Machine-learning estimates, not calculations

compound, symmetry, case, functional, result
HfO2, Pca21, Nb on Hf's site next to interstitial Mn, ML-predicted HSE06 hybrid DFT, binding energy (positive if they attract) (Nb_Hf(-1) + Mn_i(-2) → Nb_Hf–Mn_i(-3)) 0.57 eV
low quartz (SiO2), -, complex formed by Nb at the Si position and Ca at the Si position, ML-HSE06 hybrid DFT, binding energy (positive if they attract) (Ca_Si(-2) + Nb_Si(0) → Ca_Si–Nb_Si(-2)) 0.42 eV
4H-SiC, -, complex formed by I at the Si position and Cl at the C position, ML-HSE06 hybrid DFT, binding energy (positive if they attract) (Cl_C(+1) + I_Si(+1) → Cl_C–I_Si(+2)) 1.94 eV
monoclinic ZnGaInO4, P2/m, "complex formed by W at the Ga position and Na at the Zn position, alloy in an ordered configuration", ML-HSE06 hybrid DFT, binding energy (positive if they attract) (Na_Zn(-1) + W_Ga(+2) → Na_Zn–W_Ga(+1)) 0.79 eV
wurtzite GaN, P63mc, "Li on Ga's site next to interstitial vanadium (V, which isn't a vacancy)", ML-estimated HSE06 hybrid DFT, binding energy (positive if they attract) (Li_Ga(-2) + vanadium_i(+1) → Li_Ga–vanadium_i(-1)) 2.26 eV